As2O5 (100)/CdS (100) [Fm-3m] stack, fit 2 by ML-r²SCAN+rVV10 with HSE06 band edges -> valence band lineup (film measured from the substrate) -2.80 eV
LiBr (100)/TiO2 (101) [I41/amd] stack by ML-r²SCAN+rVV10 with HSE06 band edges -> valence band lineup (film measured from the substrate) 1.46 eV
Ca3SnO (110)/PbS (100) stack by ML-r²SCAN+rVV10 with HSE06 band edges -> valence band lineup (film measured from the substrate) 1.58 eV
cubic ZnS (110)/AlInP2 (001) [zincblende (100)] stack by ML-r²SCAN+rVV10 with HSE06 band edges -> valence band lineup (film measured from the substrate) -0.80 eV
hexagonal MoS2 (0001)/CaMg2N2 (10-11) stack by ML-r²SCAN+rVV10 with HSE06 band edges -> valence band lineup (film measured from the substrate) -0.62 eV
R-3m SrCN2(01-12) on I4/mmm Ba3In2O6(001) by ML-r²SCAN+rVV10 with HSE06 band edges -> valence band lineup (film measured from the substrate) 0.34 eV
I-43d Bi4Ge3O12(100) on P42/nmc ZrO2(001) by ML-r²SCAN+rVV10 with HSE06 band edges -> valence band lineup (film measured from the substrate) 0.72 eV
GaP (111)B/Cu3VSe4 (110) stack, fit 2 by ML-r²SCAN+rVV10 with HSE06 band edges -> valence band lineup (film measured from the substrate) 0.29 eV
Pnma BaCu2S2(100) on Immm Li2PdO2(001) by ML-r²SCAN+rVV10 with HSE06 band edges -> valence band lineup (film measured from the substrate) 1.32 eV
trigonal SiO2 (01-11)/Al4C3 (0001) stack by ML-r²SCAN+rVV10 with HSE06 band edges -> valence band lineup (film measured from the substrate) -3.88 eV
CaGa4O7 (100)/NiWO4 (120) stack by ML-r²SCAN+rVV10 with HSE06 band edges -> valence band lineup (film measured from the substrate) -0.19 eV
CaZrO3 (010)/ZrSe2 (0001) stack by ML-r²SCAN+rVV10 with HSE06 band edges -> valence band lineup (film measured from the substrate) -0.93 eV
LaSF (001)/rhombohedral GeTe (11-20) stack by ML-r²SCAN+rVV10 with HSE06 band edges -> valence band lineup (film measured from the substrate) -2.35 eV
InSbS3 (001)/KErTe2 (10-14) stack by ML-r²SCAN+rVV10 with HSE06 band edges (remark: 4f levels left out) -> valence band lineup (film measured from the substrate) -1.67 eV
Pmc21 AlGaN2(100) [wurtzite (11-20)] on F-43m GaAs(110) by ML-r²SCAN+rVV10 with HSE06 band edges -> valence band lineup (film measured from the substrate) -1.85 eV
MgSc2S4 (100)/ZnO (11-20) stack by ML-r²SCAN+rVV10 with HSE06 band edges -> valence band lineup (film measured from the substrate) 0.73 eV
Pnma Sr2Si(010) on C2/m MnPS3(001) by ML-r²SCAN+rVV10 with HSE06 band edges -> valence band lineup (film measured from the substrate) 2.02 eV
Pa-3 SrN2O6(111) on R-3c RhF3(10-14) by ML-r²SCAN+rVV10 with HSE06 band edges -> valence band lineup (film measured from the substrate) -1.76 eV
Pna21 BeSiN2(010) on C2/c BiVO4(11-1) by ML-r²SCAN+rVV10 with HSE06 band edges -> valence band lineup (film measured from the substrate) 0.19 eV
K3P (10-10)/Ba2ZrO4 (001) stack by ML-r²SCAN+rVV10 with HSE06 band edges -> valence band lineup (film measured from the substrate) 2.36 eV
CaF2 (110)/KPrO2 (10-14) stack by ML-r²SCAN+rVV10 with HSE06 band edges (remark: 4f levels left out) -> valence band lineup (film measured from the substrate) -3.45 eV
BaZnO2 (01-12)/CuGaO2 (01-12) stack, fit 2 by ML-r²SCAN+rVV10 with HSE06 band edges -> valence band lineup (film measured from the substrate) -1.15 eV
CaSe (100)/MgO (100) stack by ML-r²SCAN+rVV10 with HSE06 band edges -> valence band lineup (film measured from the substrate) 1.71 eV
CuBr (110)/MoO3 (100) stack, fit 2 by ML-r²SCAN+rVV10 with HSE06 band edges -> valence band lineup (film measured from the substrate) 2.32 eV